Estimated by a model fitted to DFT

zinc-blende InP, Cu_In-Zr_In complex
functional: estimated HSE06
binding energy (positive if they attract) (Cu_In(-1) + Zr_In(+1) → Cu_In–Zr_In(0)): 0.37 eV

cubic zinc sulfide, Ag-on-Zn substitution next to the vanadium interstitial
functional: ML-estimated HSE06
binding energy E_b (energy released on pairing) for neutral defects: 3.11 eV